In place of calculations or measurements, all entries below give a machine-learned model's estimate of what the named method would yield. Some random noise has been added.

With exchange and correlation described by surrogate r2SCAN, the dopant segregation energy (best interface site relative to the semiconductor interior, negative if the interface is preferred) for a single Co interstitial located at the Ge(001)/amorphous TiZrO4 boundary (remark: an idealized interface; a learned potential made the glass) is -1.0 eV.
Modelling As on the Ge sublattice at the buried interface of Pd2Si-covered Ge(111) (remark: an idealized interface) with surrogate r2SCAN, one finds that the segregation energy (dopant energy at the best interface site minus that inside the semiconductor) is -1.22 eV.
Within surrogate r2SCAN, the bulk-to-interface segregation energy for the Zn interstitial at the interface between Pb (fcc) and SiGe(001) (remark: an idealized interface) comes to -2.3 eV.
Result for interstitial B at the buried interface of Hf5Ge3 (Mn5Si3 type)-covered Si(110) (remark: an idealized interface), surrogate r2SCAN level, minimum segregation energy (interface minus semiconductor interior, at the most favourable site): -4.1 eV.
In surrogate r2SCAN, the bulk-to-interface transfer energy (dopant energy at the best interface site minus that in the semiconductor) associated with an interface between Pt2Si and SiGe(001) containing the Be-on-Si substitution (remark: an idealized interface) is -1.2 eV.
Method: surrogate r2SCAN; property: segregation energy per dopant atom; structure: one Mg atom in place of a host Si atom at the boundary between Si(001) and a film of Eu (remark: an idealized interface); value: -3.42 eV.
Estimated segregation energy (negative when the best interface site is more stable than a site inside the semiconductor) for an interstitial Mo atom at the interface between LaSi and Ge(110) (remark: an idealized interface) (surrogate r2SCAN): -3.0 eV.
